Estimates from a network trained on simulations for materials that may not exist:

- HCo(SeO4)2 (space group No. 12): ML-r²SCAN+U effective mass (holes) 5 m_0